Compound & Symmetry & Theory & Result \\
\hline
Ca2GeO4 & I4/mmm & ML-DFT-HSE06 & electronic permittivity 3.52 \\
Ag2CdP2S6 & C2/c & ML-DFT-r2SCAN & electronic permittivity 6.06 \\
GaAg2BS4 & I-4 & ML-DFT-r2SCAN & electronic permittivity by r2SCAN 6.66 \\
BeZnIn4Te6SeS & C2/m & ML-DFT-HSE06 & electronic permittivity 7.62 \\